Hg₂Rb₂SSe₂ (C2/m, No. 12); ML-r²SCAN+rVV10; formation energy: -0.80 eV/atom
Pt₃Ti₂Y (Pmmm, No. 47); ML-r²SCAN; formation energy: -1.07 eV/atom
C12H10Cl2N6O8 (P-1); ML-r²SCAN+rVV10; formation energy: -0.15 eV/atom
Au₂Fe₂Ga₅Rh (C2/m, No. 12); ML-r²SCAN; formation energy: -0.18 eV/atom
CrHf₂Nd₆Te₁₁ (Fm3̄m, No. 225); ML-r²SCAN+rVV10; formation energy: -1.35 eV/atom
ordered PbSe₀.₅S₀.₅ (R3̄m, No. 166); ML-r²SCAN+rVV10; formation energy: -0.67 eV/atom
GaMoTe (Cmcm, No. 63); ML-r²SCAN; formation energy: -0.17 eV/atom
Al₃Ca₂Cu₂Li₄Rh (C2/m, No. 12); ML-r²SCAN; formation energy: -0.28 eV/atom